Values estimated by a neural network for materials that may not exist (not simulated directly).

Formula	Symmetry	Case	Theory	Result
In	I4/mmm	dilute Co solute	ML-r2SCAN	solution energy E_sol (elemental solute reference) 1.5 eV
BaMo2O5(SeO3)2	P-1	(100) surface	ML-r2SCAN+rVV10	ionisation energy 7.4 eV